Formula  Space group  Method  Remark  Result
Fm-3m Yb(110) on Fm-3m LaP(100)  -  ML-r²SCAN+rVV10  this method failed a lab check  work of separation 1.38 J/m²
Sr5Ru  P-1  ML-r²SCAN  -  shear modulus 8.6 GPa
Sc3P4  P-1, no. 2  ML-r²SCAN  -  mean linear thermal expansion at 300 K 10.3 ppm/K
amorphous Hf0.49Nb0.47Ta0.04O2.25  -  ML-r²SCAN+rVV10  a learned potential made the glass  Young's modulus 104 GPa